| Crystal | Space group | Functional | Result |
|---|---|---|---|
| Ti4ZnN2 | Cmcm, #63 | ML-r²SCAN | plasma frequency ωp 3.10 eV |
| BaY3Zn8PdRu3 | Immm, #71 | ML-r²SCAN | plasma frequency ωp 3.06 eV |
| Mg4AuIn2 | I4/mmm, #139 | ML-r²SCAN | plasma frequency ωp 6.34 eV |
| ZrSe5 | Cmcm, #63 | ML-r²SCAN | plasma frequency ωp 0.77 eV |
| Zr4Mn9Si10B | I-4m2, #119 | ML-r²SCAN | ħω_p (r²SCAN) 1.74 eV |
| Y10CoNi12Pt | P4mm, #99 | ML-r²SCAN | plasma frequency ωp 2.97 eV |
| Sr2Pd3PtSb4 | Pmmn, #59 | ML-r²SCAN | plasma frequency ωp 3.99 eV |
| ZrMo2O7 | P-1, #2 | ML-r²SCAN | plasma frequency ωp 1.55 eV |
| Ba3Ni2Mg2Zn4 | P-3m1, #164 | ML-r²SCAN | plasma frequency ωp 3.36 eV |
| Ca3La5 | P4/mmm, #123 | ML-r²SCAN | plasma frequency ωp 2.16 eV |
| LaAgAl2 | Cmcm, #63 | ML-r²SCAN | plasma frequency ωp 3.43 eV |
| CrNiCu6 | Imm2, #44 | ML-r²SCAN | plasma frequency ωp 3.68 eV |